Estimated by a model fitted to DFT

monoclinic La₂SiO₅ (100)/tetragonal SrMoO₄ (112) junction by ML-estimated r2SCAN+rVV10 -> interface separation energy 1.3 J/m2
orthorhombic FeB (210)/tetragonal CuInSe₂ (110) junction by ML-estimated r2SCAN+rVV10 (remark: this method failed a lab check: work of separation) -> interface separation energy 1.2 J/m2
trigonal La₂O₂S (0001)/orthorhombic YF₃ (101) junction by ML-estimated r2SCAN+rVV10 -> interface separation energy 0.9 J/m2
Pnnm FeP2(101) on Cmcm AgCuS(110) by ML-estimated r2SCAN+rVV10 -> interface separation energy 1.3 J/m2
tetragonal FeNi (101)/cubic RbI (110) junction by ML-estimated r2SCAN+rVV10 (remark: this method failed a lab check: work of separation) -> interface separation energy 0.5 J/m2
cubic Pb (100)/cubic Cu₃TaS₄ (100) junction by ML-estimated r2SCAN+rVV10 (remark: this method failed a lab check: work of separation) -> interface separation energy 0.8 J/m2
orthorhombic CoGe₂ (201)/tetragonal Cr₅B₃ (001) junction by ML-estimated r2SCAN+rVV10 -> interface separation energy 4.5 J/m2
cubic Ti₃AlC (110)/rhombohedral RbHoS₂ (101̄4) junction by ML-estimated r2SCAN+rVV10 (remark: this method failed a lab check: work of separation) -> interface separation energy 1.9 J/m2
cubic PrMg₂ (100)/orthorhombic TiB (001) junction by ML-estimated r2SCAN+rVV10 -> interface separation energy 3.6 J/m2
Al (111)/Mo₂C (101) interface by ML-estimated r2SCAN+rVV10 (remark: this method has passed no lab check, and failed one on pairs that react) -> work of interfacial separation per unit area 3.4 J/m2
cubic Rh (111)/tetragonal CdAs₂ (100) junction by ML-estimated r2SCAN+rVV10 (remark: this method failed a lab check: work of separation) -> interface separation energy 2.2 J/m2
cubic Nb₃Sn (111)/monoclinic NbTe₂ (201̄) junction by ML-estimated r2SCAN+rVV10 -> interface separation energy 2.1 J/m2
rhombohedral BaGeF₆ (011̄2)/monoclinic MgWO₄ (110) junction by ML-estimated r2SCAN+rVV10 -> interface separation energy 1 J/m2
orthorhombic LaGaO₃ (110)/orthorhombic AlInN₂ (010) [wurtzite (10-10)] junction by ML-estimated r2SCAN+rVV10 -> interface separation energy 1.7 J/m2
tetragonal TaP (001)/trigonal GaPO₄ (101̄2) junction by ML-estimated r2SCAN+rVV10 (remark: this method failed a lab check: work of separation) -> interface separation energy 3.3 J/m2
cubic Ti₃AlN (110)/orthorhombic ScGe (010) junction by ML-estimated r2SCAN+rVV10 -> interface separation energy 3.1 J/m2